formula; space group; functional; remark; result
β-Al1.25Ga0.75O3/β-Al0.5In0.5GaO3 interface, pseudomorphic on β-Al1.25In0.5Ga0.25O3(001); -; an ML model of a dielectric-dependent hybrid + spin-orbit coupling; this method failed a lab check; electron barrier from the first layer into the second -1.07 eV
Sr2PdZn3; Pmm2; ML-r2SCAN meta-GGA; -; plasma frequency 5.00 eV